Estimates for ideal, clean interfaces

[surrogate r2SCAN+rVV10] ZrTe(11-20)/Na2HgO2(001) interface (remark: this method failed a lab check: work of separation): work of separation W_sep = 1.3 J/m²
[surrogate r2SCAN+rVV10] AlAs(110)/TiO2(110) [P4_2/mnm] interface: work of separation W_sep = 0.7 J/m²
[surrogate r2SCAN+rVV10] P4/mcc NbTe4(111) on P212121 BaSiO3(001) (remark: this method failed a lab check: work of separation): work of separation W_sep = 0.3 J/m²
[surrogate r2SCAN+rVV10] Nb3Ge(110)/RbSmS2(10-14) interface (remark: this method failed a lab check: work of separation): work of separation W_sep = 1.7 J/m²